Compound & Functional & Remark & Electron barrier height [eV] \\
\hline
SrVO3/ZnO (10-10) Schottky junction & ML-r2SCAN with HSE06 band edges & this method failed a lab check & 0.0 \\